Surrogate-model predictions for possibly hypothetical materials (not simulated directly):

| Formula | Symmetry | Theory | Shear modulus [GPa] |
|---|---|---|---|
| Mn₄PCl₆O₄F₂ | #2 | ML-r2SCAN+U | 12.5 |
| CoPt₂Zn | #139 | ML-r2SCAN meta-GGA | 81 |